This document contains no calculations or measurements, only machine-learned estimates of what each named method would give. Some random noise has been added.

With the ML-estimated r2SCAN functional, the segregation energy (negative when the best interface site is more stable than a site inside the semiconductor) for the YZn (relaxed from COD 1541248)/Si (110) interface with copper at an interstitial site (remark: an idealized interface) works out to -1.8 eV.
At the ML-estimated r2SCAN level, the solute segregation energy (energy with the dopant at its preferred interface site less that with it in the semiconductor) for Cu₃Se₂ on Si (001) with a substitutional indium atom at the interface (remark: an idealized interface) is -1.8 eV.
Within ML-estimated r2SCAN, the interfacial segregation energy (energy at the preferred interface site, taking the semiconductor interior as zero) for a single gallium atom replacing Si at the interface of Au₂Ga on Si (001) (remark: an idealized interface) comes to about -0.55 eV.
We report the ML-estimated r2SCAN bulk-to-interface transfer energy (dopant energy at the best interface site minus that in the semiconductor) for a single nitrogen atom replacing Si at the interface of ScGa₃ (relaxed from COD 1523115) on Si (110) (remark: an idealized interface) as about -2.53 eV.
Modelling the W/Ge (110) heterointerface hosting a single aluminum interstitial (remark: an idealized interface) with ML-estimated r2SCAN, one finds that the segregation energy is -2.9 eV.
